Formula & Symmetry & Case & Functional & Remark & Result \\
\hline
R-3m AgScO2(0001) on F-43m TiCoSb(110), fit 2 & - & - & ML-r2SCAN+rVV10 with HSE06 band edges & - & valence band step from TiCoSb to AgScO2 -1.19 eV \\
tetragonal ZrAl3(101)/tetragonal PbTiO3(100) interface & - & - & ML-r2SCAN+rVV10 with HSE06 band edges & this method failed a lab check & electron Schottky barrier 0.27 eV \\
Ge3La2PPt4 & P-4m2, no. 115 & - & ML-r2SCAN & - & formation energy from the elements -1.04 eV atom⁻¹ \\
InMo3 & Pm-3n, no. 223 & In_Mo + Mo_In antisite pair, charge: 0 & ML-r2SCAN & - & energy cost of swapping two nearby atoms 2.36 eV \\